# Output of a DFT surrogate for known or invented materials (not calculations)

ML-r²SCAN+rVV10 gives a neutral Cr vacancy defect (Vac(Cr)) in CrSe18Sn3Zr6 (Pmm2, #25) (Cr-rich) a formation energy of 2.61 eV. ML-r²SCAN+rVV10 gives a neutral Se vacancy defect (Vac(Se)) in Ga2GeSe (I-42d, #122) (Se-rich) a formation energy of 3.58 eV. ML-r²SCAN+rVV10 predicts that a neutral Sn vacancy in SnZn3Te4 (P-43m) (Sn-rich) has a formation energy of 0.42 eV. ML-DFT-r2SCAN predicts that a neutral Ge vacancy defect (Vac(Ge)) in Ge5Ta6 (P63/mmc, #194) (Ge-rich) has a formation energy of 1.52 eV. ML-DFT-r2SCAN predicts that a neutral In vacancy defect (Vac(In)) in AuIn5Y (P4/mmm, #123) (In-rich) has a formation energy of 0.07 eV. ML-DFT-r2SCAN gives a neutral O vacancy defect (Vac(O)) in Er2IrMoNa2O12W (P-1, #2) (O-rich) a formation energy of 3.01 eV. ML-r²SCAN+rVV10 predicts that a neutral P vacancy defect (Vac(P)) in Cu7PPm4S12 (Amm2, #38) (P-rich) has a formation energy of 3.16 eV. ML-r²SCAN+rVV10 gives a neutral Sb vacancy defect (Vac(Sb)) in ordered In0.5Al0.5Sb (P1, #1) (Sb-rich) a formation energy of 2.88 eV. ML-DFT-r2SCAN predicts that a neutral Se vacancy defect (Vac(Se)) in Pd3Se4Tl2 (Fmmm, #69) (Se-rich) has a formation energy of 1.81 eV. ML-DFT-r2SCAN predicts that a neutral C vacancy defect (Vac(C)) in C2O4Tl2 (P21/c, #14) (C-rich) has a formation energy of 2.95 eV. ML-DFT-r2SCAN predicts that a neutral C vacancy in LaC (Fm-3m) (C-rich) has a formation energy of -0.24 eV. ML-DFT-r2SCAN gives a neutral Th vacancy defect (Vac(Th)) in MgSiTh (Pnma, #62) (Th-rich) a formation energy of 2.61 eV. ML-r²SCAN+rVV10 gives a neutral Sn vacancy in Sn5Ag7 (C2/m) (Sn-rich) a formation energy of 0.45 eV. ML-r²SCAN+U+rVV10 gives a neutral Ni vacancy defect (Vac(Ni)) in F12FeNiSr (P222, #16) (Ni-rich) a formation energy of 9.77 eV. ML-DFT-r2SCAN gives a neutral Si vacancy defect (Vac(Si)) in SSiY4 (P2/m, #10) (Si-rich) a formation energy of 3.02 eV. ML-DFT-r2SCAN predicts that a neutral Ag vacancy defect (Vac(Ag)) in AgHf2 (I4/mmm, #139) (Ag-rich) has a formation energy of 1.45 eV. ML-DFT-r2SCAN gives a neutral O vacancy defect (Vac(O)) in ordered BaMg0.5Zn0.5OSe (P3m1, #156) (O-rich) a formation energy of 4.82 eV. ML-DFT-PBEsol gives a neutral Co vacancy defect (Vac(Co)) in Co7La3Ni2 (R-3m, #166) (Co-rich) a formation energy of 0.72 eV. ML-DFT-r2SCAN predicts that a neutral Zr vacancy defect (Vac(Zr)) in N4Sn3Zr (Pm-3m, #221) (Zr-rich) has a formation energy of 4.78 eV. ML-r²SCAN+U predicts that a neutral O vacancy defect (Vac(O)) in CrNaO4Ti (Imma, #74) (O-rich) has a formation energy of 5.43 eV. ML-DFT-r2SCAN predicts that a neutral P vacancy defect (Vac(P)) in PRh2ScZn5 (Cm, #8) (P-rich) has a formation energy of 1.95 eV. ML-DFT-r2SCAN gives a neutral Pt vacancy defect (Vac(Pt)) in Al3Pt5 (Cmmm, #65) (Pt-rich) a formation energy of 1.20 eV. ML-HSE06+D3 gives a neutral O vacancy defect (Vac(O)) in O5P2Sr2 (Pnma, #62) (O-rich) a formation energy of 4.61 eV. ML-DFT-r2SCAN predicts that a neutral As vacancy in V6Ni3AlAs2 (P21) (As-rich) has a formation energy of 3.80 eV. ML-DFT-r2SCAN predicts that a neutral Pb vacancy defect (Vac(Pb)) in Cs4I12Mg3Pb (R-3m, #166) (Pb-rich) has a formation energy of 3.54 eV. ML-r²SCAN+rVV10 gives a neutral Se vacancy in TlScSe2 (R-3m) (Se-rich) a formation energy of 3.81 eV. ML-DFT-r2SCAN gives a neutral Pt vacancy defect (Vac(Pt)) in Fe2GePt (F-43m, #216) (Pt-rich) a formation energy of 0.73 eV. ML-r²SCAN+U predicts that a neutral Cl vacancy in MnCl2·H2O (Pnma) (Cl-rich) has a formation energy of 3.93 eV. ML-r²SCAN+rVV10 predicts that a neutral Te vacancy in Cu2InSiTe3S (Cm) (Te-rich) has a formation energy of 1.86 eV. ML-DFT-r2SCAN predicts that a neutral Nd vacancy in NdCrS3 (Pnma) (Nd-rich) has a formation energy of 7.40 eV. ML-DFT-r2SCAN predicts that a neutral Cu vacancy defect (Vac(Cu)) in As2Cu (P21/c, #14) (Cu-rich) has a formation energy of 0.51 eV. ML-DFT-r2SCAN gives a neutral La vacancy in La4N2S3 (Pnnm) (La-rich) a formation energy of 7.13 eV.